# A fitted model's guesses for known or invented materials

compound & symmetry & theory & remark & predicted band gap [eV] \\
\hline
ScGa17S18(NbS4)6 & P1 & ML-r2SCANh & - & 1.98 \\
HfTi4Se8 & No. 166 & ML-DFT (PBEsol) & - & 0.00 \\
CoCuGa3 & P3m1 & ML-r2SCAN meta-GGA & - & 0.00 \\
ScZrNiPt & No. 216 & ML-r2SCAN meta-GGA & - & 0.00 \\
Hf15MoC16 & No. 194 & ML-r2SCAN meta-GGA & - & 0.00 \\
La7DyBi4Te4 & No. 69 & ML-r2SCAN+rVV10 & 4f levels left out & 0.00 \\
Ti2ZnIn & No. 123 & ML-r2SCAN meta-GGA & - & 0.00 \\
ZrSc2VC3 & C2/m & ML-r2SCAN meta-GGA & - & 0.00 \\